Estimates for ideal, clean interfaces

| Formula | Method | Remark | Work of separation [J/m²] |
|---|---|---|---|
| Zr₃AlN(001) (Cmcm)/InP(110) (F-43m) | ML-estimated r2SCAN+rVV10 | this method failed a lab check: work of separation | 2.2 |
| TiAl₃(112) (I4/mmm)/Au(100) (Fm-3m) | ML-estimated r2SCAN+rVV10 | - | 3.07 |
| Pt(111) (Fm-3m)/Ni₃Si(110) (Pm-3m) | ML-estimated r2SCAN+rVV10 | - | 4.54 |
| BaMg₂As₂(0001) (P-3m1)/BaTiO₃(110) (P4mm) | ML-estimated r2SCAN+rVV10 | - | 1.12 |
| MgH₂(110) (P4₂/mnm)/NaO(10-10) (P-62m) | ML-estimated r2SCAN+rVV10 | - | 1.47 |
| P4/nmm AgLaOS(102) on F-43m NdPdBi(110) | ML-estimated r2SCAN+rVV10 | - | 1.41 |
| ZrC(100) (Fm-3m)/KYS₂(0001) (R-3m) | ML-estimated r2SCAN+rVV10 | this method failed a lab check: work of separation | 0.27 |
| ScSe(100) (Fm-3m)/HfMo₂(111) (Fd-3m) | ML-estimated r2SCAN+rVV10 | - | 2.35 |